Cu₃MgBeO₅ [P4₂mc, #105]; ML-HSE06; magnetic energy difference ΔE = E_other − EFM (lowest-energy other order) -29 meV per magnetic atom
ScAl₃Co₇Ir [Fmmm, #69]; ML-r2SCAN; magnetic energy difference ΔE = E_other − EFM (lowest-energy other order) 22 meV per magnetic atom
Ag₂MnAl₂V₃O₂(PO₄)₄(OH)F [Pm, #6]; ML-r²SCAN+U; magnetic energy difference ΔE = E_other − EFM (lowest-energy other order) -11 meV per magnetic atom
VI3 [Fddd]; ML-r²SCAN+rVV10; magnetic energy difference ΔE = E_other − EFM (lowest-energy other order) 1 meV per magnetic atom
CuPdS₂ [P3̄m1, #164]; ML-r2SCAN; magnetic energy difference ΔE = E_other − EFM (lowest-energy other order) -3 meV per magnetic atom
Ba₂SrMnNb₂O₉ [P3m1, #156]; ML-r2SCAN; magnetic energy difference ΔE = E_other − EFM (lowest-energy other order) -11 meV per magnetic atom
MgV2(AsO4)2(OH)2 [P21/c]; ML-r²SCAN+U; magnetic energy difference ΔE = E_other − EFM (lowest-energy other order) -2 meV per magnetic atom
OTcCo2 [Fm-3m]; ML-r2SCAN; magnetic energy difference ΔE = E_other − EFM (lowest-energy other order) 27 meV per magnetic atom
Gd₂Te₅ [Cmcm, #63]; ML-r²SCAN+rVV10; magnetic energy difference ΔE = E_other − EFM (lowest-energy other order) -5 meV per magnetic atom
Sr₂Ca₃V₃O₁₃ [P6₃/m, #176]; ML-r²SCAN+U; magnetic energy difference ΔE = E_other − EFM (lowest-energy other order) -3 meV per magnetic atom
Ga₈Cr₄O₁₁ [Cmc2₁, #36]; ML-PBE0; magnetic energy difference ΔE = E_other − EFM (lowest-energy other order) -128 meV per magnetic atom
TiFePAu [I4/mmm, #139]; ML-r2SCAN; magnetic energy difference ΔE = E_other − EFM (lowest-energy other order) -11 meV per magnetic atom
BaSrMgSi3RuO12 [P21/c]; ML-r2SCAN; magnetic energy difference ΔE = E_other − EFM (lowest-energy other order) -3 meV per magnetic atom
Eu₅Bi₁₅Pd₆Au₄ [P6/mmm, #191]; ML-r2SCAN; magnetic energy difference ΔE = E_other − EFM (lowest-energy other order) -5 meV per magnetic atom
CaMn₃F₈ [P1, #1]; ML-r²SCAN+U; magnetic energy difference ΔE = E_other − EFM (lowest-energy other order) -10 meV per magnetic atom
Sr₂MoSO₆ [Pnma, #62]; ML-r2SCAN; magnetic energy difference ΔE = E_other − EFM (lowest-energy other order) -8 meV per magnetic atom